Surrogate-model predictions

Calculations on F on O's site next to Ge on Sr's site in tetragonal SrTiO3 (space group I4/mcm) with estimated HSE06 hybrid DFT yield a pairing energy for F_O⁺¹ + Ge_Sr⁻² ⇌ (F_O–Ge_Sr)⁻¹ (energy released on pairing) of 0.17 eV.
With surrogate HSE06 hybrid DFT, we obtain for C on Si's site next to Te on O's site in α-quartz SiO2 (space group P3221) a pairing energy for C_Si⁺¹ + Te_O⁺¹ ⇌ (C_Si–Te_O)⁺² (energy released on pairing) of 2.72 eV.